Formula & Symmetry & Functional & Shear modulus [GPa] \\
\hline
Sc$_4$SiO$_8$ & C2/m, #12 & ML-r²SCAN & 74 \\